Within ML-r2SCAN+rVV10, Ga0.3Si0.29Sn0.21Hf0.2O1.85 glass (remark: a learned potential made the glass) is found to have a modulus of elasticity in tension of 102 GPa. Within ML-r2SCAN+rVV10 with HSE06 band edges, ZnO(11−20) covered by Na(110) is found to have a ΦBn of -0.41 eV. Li-terminated LiAlO2(101) covered by Sr(111) was studied in ML-r2SCAN+rVV10 (remark: this method failed a lab check), where its work of separation equals 0.76 J/m2. Within ML-r2SCAN with HSE06 band edges, interstitial hydrogen in Y3Au3Sb4 [I-43d, No. 220] (optimal growth conditions for forming the defect) (remark: further charges may be stable) is found to have a ΔHf (EF = E_VBM + Eg/2) of 1.45 eV. Within an ML model of the study of a defect (r2SCAN, against HSE06's band edges), Cl on O's site in Bi2WO6 [Aea2] (remark: further charges may be stable) is found to have a defect formation energy E_f (EF at midgap, most favorable chemical potentials) of 1.01 eV. Within ML-r2SCAN with HSE06 band edges, PdCu3 on Ge(111) (remark: this method failed a lab check) is found to have a ΦBn of 0.64 eV. Within ML-r2SCAN, crystalline MoScC2 on amorphous HfO2 with 4.5 O/nm² between them (remark: a learned potential made the glass; this method failed a lab check) is found to have an effective work function of 3.79 eV. Within ML-r2SCAN, ScInSb2B3N3Te6 [P3, No. 143] is found to have a heat of formation of -0.84 eV/atom.